{"formula": "LaGaₓY₁₋ₓO₃ (x = 0.25)/SrSnO₃ heterostructure, pseudomorphic on BiInO₃(001)", "xc": "an ML model of a dielectric-dependent hybrid with spin–orbit coupling", "remark": "this method failed a lab check", "conduction band offset Ec(SrSnO₃) − Ec(LaGa₀.₂₅Y₀.₇₅O₃) [eV]": -3.0}
{"formula": "amorphous Sb24Te33Se43", "xc": "ML-r²SCAN+rVV10", "remark": "a learned potential made the glass", "mass density (ρ) [g/cm^3]": 5.4}